Machine-learning estimates, not calculations

Calculations on the Ga_Sr-Ni_i pair in tetragonal SrTiO3 with ML-predicted HSE06 yield a binding energy evaluated at mid-gap of 0.49 eV.

With surrogate HSE06, we obtain for Cr interstitial, q = +2 in SiC in P63mc (4H) a kinetic barrier to long-range diffusion of 3.17 eV.

With ML-estimated HSE06, we obtain for W in interstitial configuration in charge state +3 in zinc-blende ZnTe an energy barrier for diffusion (excluding formation) of 1.6 eV.

With ML-estimated r2SCAN, we obtain for diffusion of interstitial vanadium in cuprite Cu2O in Pn-3m, #224 (q=+5) a migration barrier of 0.95 eV.

With ML-estimated HSE06, we obtain for the 1NN complex of substitutional Be on the In site with Ge substituting for In in bixbyite In2O3 in Ia-3 a binding energy (positive if they attract) (Be_In(0) + Ge_In(+1) → Be_In–Ge_In(+1)) of 0.25 eV.

With ML-predicted r2SCAN, we obtain for N migration by the vacancy mechanism in HfO2 in P21/c (monoclinic, on O's site, paired with a vacancy of O, charge +1) an activation energy for migration of 2.27 eV.

Calculations on substitutional Sb on the Mg sublattice paired with a Sc atom occupying a Mg site in MgO in Fm-3m with ML-HSE06 (remark: shallow levels aren't counted) yield a (0/-1) level measured from the valence band maximum of 6.34 eV.

With ML-predicted HSE06, we obtain for substitutional Si on the Y site immediately neighbouring In occupying one Y site in cubic Y2O3 in Ia-3 (remark: shallow levels aren't counted) a transition level above valence band (+1/-1) of 4.7 eV.

Calculations on C_O bound to a nearest-neighbour O vacancy, q = +2 in ZrO2 (monoclinic) with estimated HSE06 yield a rate-limiting migration barrier of 2.28 eV.

Calculations on the -1 state of the Br_Ge–V_Ge complex in Ge (diamond-cubic) with ML-r2SCAN yield a hopping barrier for long-range diffusion of 1.29 eV.

With surrogate HSE06, we obtain for a nearest-neighbor pair of Sc in place of one B atom and a C atom occupying a B site in h-BN in P63/mmc an energy released by the reaction C_B(+1) + Sc_B(0) → C_B–Sc_B(+1) of 0.74 eV.

With ML-predicted HSE06, we obtain for Ag on Si's site next to interstitial Ni in silicon an energy lowering upon pairing, Ag_Si(0) + Ni_i(0) → Ag_Si–Ni_i(0) of 0.8 eV.

With ML-predicted HSE06, we obtain for substitutional C on the La site directly beside Sc on the La sublattice in hexagonal La2O3 (remark: shallow levels aren't counted) a charge transition level (+2/+1) below the conduction band minimum of 4.6 eV.

Calculations on P on Ga's site next to a vacancy of Ga in β-Ga2O3 with ML-predicted HSE06 (remark: shallow levels aren't counted) yield a +1/0 thermodynamic level (from VBM) of 1.38 eV.

With ML-predicted r2SCAN, we obtain for the P_O–V_O complex, q = -1 in wurtzite BeO a kinetic barrier to long-range diffusion of 5.06 eV.

With ML-estimated HSE06, we obtain for substitutional Sb on the Al site with the F_i defect as its nearest neighbour in θ-Al2O3 a binding energy (Fermi level at the valence band's top) of -0.54 eV.

With surrogate HSE06, we obtain for interstitially diffusing Br in the -1 charge state in SiO2 (α-quartz) an activation energy for migration of 0.23 eV.

Calculations on Mo(i) in charge state 0 in GaP in F-43m (zinc-blende) with ML-HSE06 yield a migration barrier of 1.22 eV.

With ML-predicted HSE06, we obtain for Lu on C's site next to Mg on C's site in diamond a pair binding energy at total charge 0 of 6.84 eV.

Calculations on Sc on the Si sublattice adjacent to Lu occupying one Si site in β-Si3N4 in P63/m with estimated HSE06 yield a binding energy at E_F = mid-gap of -0.67 eV.

With ML-estimated HSE06, we obtain for the first-neighbour pair formed by S at a site normally held by Si and interstitial Be in zinc-blende SiGe in F-43m (an ordered alloy) (remark: shallow levels aren't counted) a position of the +2/+1 level above the VBM of 0.37 eV.

Calculations on vanadium migration by the interstitial mechanism in SnO in P4/nmm (tetragonal, charge +2) with ML-DFT-r2SCAN yield a migration barrier of 0.9 eV.

With estimated HSE06, we obtain for a complex of In replacing a Ga atom and a Cl_i interstitial in wurtzite GaN (remark: shallow levels aren't counted) a transition level for 0/-1 relative to the VBM of 2.47 eV.

With estimated r2SCAN, we obtain for Hf_int in charge state +2 in rhombohedral YOF a diffusion barrier of 2.13 eV.